Surrogate-model predictions

wurtzite ZnO, Ca occupying one Zn site paired with an empty Zn lattice site at nearest-neighbour distance by ML-estimated HSE06 => binding energy with the Fermi level at mid-gap 0.24 eV
wurtzite AlN, nearest-neighbor pair of a vacant N site and a Na_Al substitution by ML-predicted HSE06 => binding energy (positive if they attract) (Fermi level at mid-gap) 2.5 eV
zinc-blende GaP, Al_Ga-Cu_i complex by surrogate HSE06 => binding energy (positive if they attract) (Al_Ga(0) + Cu_i(+1) → Al_Ga–Cu_i(+1)) 0.1 eV
SiGe, ordered as zinc blende (the real alloy is random), substitutional Be on the Ge site in the first coordination shell of a single Mg atom replacing Si by surrogate HSE06 => binding energy (positive if they attract) (Be_Ge(-2) + Mg_Si(0) → Be_Ge–Mg_Si(-2)) 0.46 eV
diamond cubic Si, Na_i defect immediately neighbouring Si at an interstitial site by ML-estimated HSE06 => binding energy (positive if they attract) (Na_i(+1) + Si_i(0) → Na_i–Si_i(+1)) 0.56 eV
α-quartz SiO2, F_O-O_i complex by surrogate HSE06 => binding energy, neutral complex from neutral partners 4.67 eV
zinc-blende CdTe, Na on Cd's site next to Sr on Cd's site by ML-HSE06 => neutral complex dissociation energy 0 eV
polar orthorhombic HfO2, complex of substitutional As on the O sublattice and an extra, interstitial Fe atom by ML-predicted HSE06 => equilibrium binding energy at the host's own trapped hole's level -3.87 eV
cubic Sc2O3, Mg_Sc substitution beside a Li atom occupying a Sc site by estimated HSE06 => binding energy of the complex formed via Li_Sc(+1) + Mg_Sc(0) → Li_Sc–Mg_Sc(+1) 0.89 eV
Hf0.5Zr0.5O2 in hafnia's polar orthorhombic form, with Hf and Zr in alternate (001) planes, C at a Hf site next to a Si atom occupying a Hf site by ML-predicted HSE06 => binding energy of the pair in charge state -4 1 eV
beta-Ga2O3 [C2/m], vacancy of Ga next to a vacancy of Ga by estimated HSE06 => binding energy for v_Ga(-1) + v_Ga(+1) → v_Ga–v_Ga(0) 1.35 eV
InGaZnO4 [P2/m], Cd_Ga-Ga_Zn complex, an ordered alloy by ML-HSE06 => neutral-state association energy 2.81 eV